Machine-learning estimates for real and hypothetical materials.

amorphous Sb26Si4Te63S7 | ML-r2SCAN+D3 (remark: a learned potential made the glass) | E_form: -0.02 eV atom⁻¹
glassy antimony-tellurium-selenium-sulfur (7 at.% Sb, 9 at.% Te, 26 at.% Se and 58 at.% S) | ML-r2SCAN+D3 (remark: a learned potential made the glass) | E_form: 0.05 eV atom⁻¹
glassy Al-Si-Y-Sr-O (cation ratio Al:Si:Y:Sr = 51:35:8:6) | ML-r²SCAN (remark: a learned potential made the glass) | E_form: -3.13 eV atom⁻¹
amorphous Te32Si18Se50 | ML-r2SCAN+D3 (remark: a learned potential made the glass) | E_form: -0.17 eV atom⁻¹
glassy Si-Ti-Y-O (cation ratio Si:Ti:Y = 51:31:18) | ML-r²SCAN (remark: a learned potential made the glass) | E_form: -3.12 eV atom⁻¹
amorphous Si66Al31Y3 oxide | ML-r²SCAN (remark: a learned potential made the glass) | E_form: -2.99 eV atom⁻¹
glassy Sr-Si-Al-O (cation ratio Sr:Si:Al = 45:44:11) | ML-r²SCAN (remark: a learned potential made the glass) | E_form: -3.16 eV atom⁻¹
glassy Si31.5La2.9Ti1.4O52N12.2 | ML-r²SCAN (remark: a learned potential made the glass) | E_form: -2.57 eV atom⁻¹
glassy Y-Al-Si-O (cation ratio Y:Al:Si = 56:22:22) | ML-r²SCAN (remark: a learned potential made the glass) | E_form: -3.47 eV atom⁻¹
amorphous Ge10S90 | ML-r2SCAN+D3 (remark: a learned potential made the glass) | E_form: -0.05 eV atom⁻¹
glassy arsenic-antimony-tellurium-selenium (44 at.% As, 24 at.% Sb, 16 at.% Te and 16 at.% Se) | ML-r2SCAN+D3 (remark: a learned potential made the glass) | E_form: 0.04 eV atom⁻¹
glassy gallium-silicon-tellurium-selenium (16 at.% Ga, 19 at.% Si, 30 at.% Te and 35 at.% Se) | ML-r2SCAN+D3 (remark: a learned potential made the glass) | E_form: -0.28 eV atom⁻¹
glassy Si27.4Al5.6Ta4.1O42.2N20.8 | ML-r²SCAN (remark: a learned potential made the glass) | E_form: -2.22 eV atom⁻¹
amorphous Si93La7 oxynitride with 20% N | ML-r²SCAN (remark: a learned potential made the glass) | E_form: -2.52 eV atom⁻¹
glassy Si-Sr-Y-O (cation ratio Si:Sr:Y = 74:17:9) | ML-r²SCAN (remark: a learned potential made the glass) | E_form: -3.08 eV atom⁻¹
amorphous Si93Y7 oxide | ML-r²SCAN (remark: a learned potential made the glass) | E_form: -2.97 eV atom⁻¹
amorphous Si53Y32Al15 oxide | ML-r²SCAN (remark: a learned potential made the glass) | E_form: -3.23 eV atom⁻¹
glassy gallium-silicon-sulfur (9 at.% Ga, 12 at.% Si and 79 at.% S) | ML-r2SCAN+D3 (remark: a learned potential made the glass) | E_form: -0.30 eV atom⁻¹
glassy germanium-arsenic-sulfur (40 at.% Ge, 19 at.% As and 41 at.% S) | ML-r2SCAN+D3 (remark: a learned potential made the glass) | E_form: -0.10 eV atom⁻¹
amorphous As96Ta4 oxide | ML-r²SCAN (remark: a learned potential made the glass) | E_form: -1.83 eV atom⁻¹
amorphous As31Si18Ga7S37Se7 | ML-r2SCAN+D3 (remark: a learned potential made the glass) | E_form: -0.31 eV atom⁻¹
glassy Si23.9Sr14.7Al3.4O39.5N18.6 | ML-r²SCAN (remark: a learned potential made the glass) | E_form: -2.48 eV atom⁻¹
glassy germanium-silicon-antimony-selenium (10 at.% Ge, 15 at.% Si, 5 at.% Sb and 70 at.% Se) | ML-r2SCAN+D3 (remark: a learned potential made the glass) | E_form: -0.25 eV atom⁻¹
amorphous Ga33Se67 | ML-r2SCAN+D3 (remark: a learned potential made the glass) | E_form: -0.46 eV atom⁻¹
amorphous Si71Al29 oxynitride with 19% N | ML-r²SCAN (remark: a learned potential made the glass) | E_form: -2.54 eV atom⁻¹
glassy Si26.6Mg15.7O35.2N22.5 | ML-r²SCAN (remark: a learned potential made the glass) | E_form: -2.15 eV atom⁻¹
glassy Al-Si-Sc-O (cation ratio Al:Si:Sc = 56:38:6) | ML-r²SCAN (remark: a learned potential made the glass) | E_form: -3.07 eV atom⁻¹
amorphous Si54La31Al15 oxide | ML-r²SCAN (remark: a learned potential made the glass) | E_form: -3.23 eV atom⁻¹
amorphous Si75Sc21Al4 oxide | ML-r²SCAN (remark: a learned potential made the glass) | E_form: -3.06 eV atom⁻¹
amorphous Sb85Y15 oxynitride with 26% N | ML-r²SCAN (remark: a learned potential made the glass) | E_form: -1.54 eV atom⁻¹
glassy Sc-Al-Si-Sr-O (cation ratio Sc:Al:Si:Sr = 50:31:15:4) | ML-r²SCAN (remark: a learned potential made the glass) | E_form: -3.37 eV atom⁻¹
glassy Ti-Y-Si-O (cation ratio Ti:Y:Si = 36:33:31) | ML-r²SCAN (remark: a learned potential made the glass) | E_form: -3.27 eV atom⁻¹